At the ML-r²SCAN level, the a-ZrO<sub>2</sub>/crystalline MoNi interface, interfacial oxygen 2 nm⁻² (remark: a learned potential made the glass) shows an unrelaxed W<sub>ad</sub> of 2.97 J/m^2.
According to ML-r²SCAN, the a-HfSiO<sub>4</sub>/crystalline Lu<sub>3</sub>WN<sub>4</sub> interface (remark: a learned potential made the glass) has an unrelaxed W<sub>ad</sub> of 1.29 J/m^2.
At the ML-r²SCAN level, the a-HfO<sub>2</sub>/crystalline Zn<sub>3</sub>Zr interface, interfacial oxygen 2 nm⁻² (remark: a learned potential made the glass) shows an unrelaxed W<sub>ad</sub> of 3.29 J/m^2.
According to ML-r²SCAN, the a-HfO<sub>2</sub>/Cd<sub>3</sub>Rh interface (remark: a learned potential made the glass) has an unrelaxed W<sub>ad</sub> of 0.71 J/m^2.
At the ML-r²SCAN level, the a-ZrO<sub>2</sub>/Ir<sub>3</sub>W interface (remark: a learned potential made the glass) shows an unrelaxed W<sub>ad</sub> of 2.32 J/m^2.
At the ML-r²SCAN level, the a-Al<sub>2</sub>O<sub>3</sub>/crystalline CdNb interface, interfacial oxygen 2 nm⁻² (remark: a learned potential made the glass) shows an unrelaxed W<sub>ad</sub> of 2.19 J/m^2.
At the ML-r²SCAN level, the a-HfSiO<sub>4</sub>/In<sub>3</sub>Ti interface (remark: a learned potential made the glass) shows an unrelaxed W<sub>ad</sub> of 0.45 J/m^2.
According to ML-r²SCAN, the a-ZrO<sub>2</sub>/crystalline Nb<sub>3</sub>WC<sub>4</sub> interface (remark: a learned potential made the glass) has an unrelaxed W<sub>ad</sub> of 1.68 J/m^2.
According to ML-r²SCAN, the a-ZrO<sub>2</sub>/crystalline W<sub>3</sub>Ti interface (remark: a learned potential made the glass) has an unrelaxed W<sub>ad</sub> of 3.66 J/m^2.
At the ML-r²SCAN level, the a-ZrO<sub>2</sub>/HfSb interface, interfacial oxygen 4.5 nm⁻² (remark: a learned potential made the glass) shows an unrelaxed W<sub>ad</sub> of 3.56 J/m^2.
According to ML-r²SCAN, the a-ZrO<sub>2</sub>/TiMo interface (remark: a learned potential made the glass) has an unrelaxed W<sub>ad</sub> of 3.88 J/m^2.
According to ML-r²SCAN, the a-Al<sub>2</sub>O<sub>3</sub>/Cd<sub>3</sub>Si interface (remark: a learned potential made the glass) has an unrelaxed W<sub>ad</sub> of 0.73 J/m^2.
At the ML-r²SCAN level, the a-HfO<sub>2</sub>/crystalline Hf<sub>3</sub>Sc interface (remark: a learned potential made the glass) shows an unrelaxed W<sub>ad</sub> of 4.15 J/m^2.
According to ML-r²SCAN, the a-SiO<sub>2</sub>/BiW interface (remark: a learned potential made the glass) has an unrelaxed W<sub>ad</sub> of 0.06 J/m^2.
At the ML-r²SCAN level, the a-Al<sub>2</sub>O<sub>3</sub>/crystalline Nb<sub>3</sub>TaN<sub>4</sub> interface (remark: a learned potential made the glass) shows an unrelaxed W<sub>ad</sub> of 0.96 J/m^2.
According to ML-r²SCAN, the a-ZrO<sub>2</sub>/Zr<sub>3</sub>Ni interface, interfacial oxygen 4.5 nm⁻² (remark: a learned potential made the glass) has an unrelaxed W<sub>ad</sub> of 3.86 J/m^2.
At the ML-r²SCAN level, the a-ZrO<sub>2</sub>/Cd interface (remark: a learned potential made the glass) shows an unrelaxed W<sub>ad</sub> of 0.42 J/m^2.
At the ML-r²SCAN level, the a-Al<sub>2</sub>O<sub>3</sub>/largely disordered La interface (remark: a learned potential made the glass) shows an unrelaxed W<sub>ad</sub> of 3.67 J/m^2.
At the ML-r²SCAN level, the a-Al<sub>2</sub>O<sub>3</sub>/Os<sub>3</sub>Y interface (remark: a learned potential made the glass) shows an unrelaxed W<sub>ad</sub> of 2.52 J/m^2.
At the ML-r²SCAN level, the a-HfO<sub>2</sub>/TlIr interface, interfacial oxygen 7 nm⁻² (remark: a learned potential made the glass) shows an unrelaxed W<sub>ad</sub> of 2.09 J/m^2.
According to ML-r²SCAN, the a-Al<sub>2</sub>O<sub>3</sub>/crystalline PtRe interface, interfacial oxygen 4.5 nm⁻² (remark: a learned potential made the glass) has an unrelaxed W<sub>ad</sub> of 1.72 J/m^2.
At the ML-r²SCAN level, the a-HfO<sub>2</sub>/ReTi interface, interfacial oxygen 2 nm⁻² (remark: a learned potential made the glass) shows an unrelaxed W<sub>ad</sub> of 3.83 J/m^2.
At the ML-r²SCAN level, the a-Al<sub>2</sub>O<sub>3</sub>/La<sub>3</sub>Nb interface, interfacial oxygen 4.5 nm⁻² (remark: a learned potential made the glass) shows an unrelaxed W<sub>ad</sub> of 3.02 J/m^2.
At the ML-r²SCAN level, the a-Al<sub>2</sub>O<sub>3</sub>/crystalline Ta<sub>3</sub>AlC<sub>4</sub> interface, interfacial oxygen 2 nm⁻² (remark: a learned potential made the glass) shows an unrelaxed W<sub>ad</sub> of 2.78 J/m^2.
According to ML-r²SCAN, the a-Al<sub>2</sub>O<sub>3</sub>/AuLa interface (remark: a learned potential made the glass) has an unrelaxed W<sub>ad</sub> of 2.47 J/m^2.
According to ML-r²SCAN, Ir3Sr on amorphous HfSiO4 (remark: a learned potential made the glass) has an unrelaxed W<sub>ad</sub> of 1.57 J/m^2.
At the ML-r²SCAN level, CoTc on amorphous SiO2 (remark: a learned potential made the glass) shows an unrelaxed W<sub>ad</sub> of 1.18 J/m^2.
At the ML-r²SCAN level, the a-HfSiO<sub>4</sub>/crystalline W<sub>3</sub>Pt interface, interfacial oxygen 7 nm⁻² (remark: a learned potential made the glass) shows an unrelaxed W<sub>ad</sub> of 1.11 J/m^2.
According to ML-r²SCAN, crystalline PtTaN2 on amorphous HfO2 (remark: a learned potential made the glass) has an unrelaxed W<sub>ad</sub> of 1.65 J/m^2.
According to ML-r²SCAN, crystalline WZrN2 on amorphous ZrO2 (remark: a learned potential made the glass) has an unrelaxed W<sub>ad</sub> of 1.66 J/m^2.
At the ML-r²SCAN level, the a-ZrO<sub>2</sub>/crystalline TiCd interface (remark: a learned potential made the glass) shows an unrelaxed W<sub>ad</sub> of 3.00 J/m^2.
At the ML-r²SCAN level, the a-Al<sub>2</sub>O<sub>3</sub>/crystalline W<sub>3</sub>HfN<sub>4</sub> interface, interfacial oxygen 4.5 nm⁻² (remark: a learned potential made the glass) shows an unrelaxed W<sub>ad</sub> of 3.80 J/m^2.